Output of a DFT surrogate for real and hypothetical materials (not first-principles results):

(001) CaClI surface in P4/nmm, from the bulk band edges / ML-DFT-HSE06 / ionization potential: 7.50 eV
monolayer ZrNCl on Zn(10-10) / ML-r2SCAN+rVV10 / unrelaxed work of separation: 0.29 J/m²
Zn3Ga3Si2GeN9 in P-1 / an ML model of a calculation of effective masses (r2SCAN on HSE06's structure, without spin-orbit coupling) / mean hole mass: 1.50 mₑ
ScMoAl in Imma / ML-DFT-r2SCAN / shear modulus: 67 GPa
La2Y2ZnGeAu6 in Cm / ML-DFT-r2SCAN / formation energy: -0.83 eV per atom
amorphous Al2O3–Y2O3 (87 mol% Al2O3, 13 mol% Y2O3) / ML-r2SCAN with HSE06's shift (remark: a learned potential made the glass; this method failed a lab check) / predicted Tauc gap: 5.80 eV
antimony trisulfide in Pnma, point defect Ga_Sb, at the allowed chemical potentials that minimize its formation energy / ML-r2SCAN+rVV10 with HSE06 band edges (remark: further charges may be stable) / formation energy with Fermi level in mid gap: 0.72 eV
Mg in Al at 550 K / ML-DFT-r2SCAN / free energy of segregation to grain boundaries: -0.32 eV
RuB2/Si(110), with segregated Hf / ML-r2SCAN with HSE06 band edges (remark: this method failed a lab check) / electron barrier: 0.47 eV
Bi(0001)/CaF2(110) / ML-r2SCAN+rVV10 with HSE06 band edges / electron barrier: 4.99 eV
HfO2(111) (Fm-3m) on top of InTaO4(11-1) (P2/c) / ML-r2SCAN+rVV10 with HSE06 band edges / valence offset (film less substrate): 0.59 eV
junction between K0.5Na0.5Nb0.5Sb0.5O3 and PbTi0.5Hf0.5O3, (001) orientation, at the in-plane lattice constant of SrTiO3 / an ML model of a dielectric-dependent hybrid with spin–orbit coupling (remark: this method failed a lab check) / electron barrier from the first layer into the second: -0.35 eV
YTiN2 in P1 / ML-DFT-r2SCAN / predicted band gap: 0.00 eV
MnGaAsPdPt8 in Amm2 / ML-DFT-r2SCAN / plasma frequency: 3.62 eV
ZnZr4O9 in C2, (100) surface / ML-DFT-r2SCAN / ionization potential: 6.99 eV
Ca3Cu2 in Im-3 / ML-DFT-r2SCAN / predicted band gap: 0.00 eV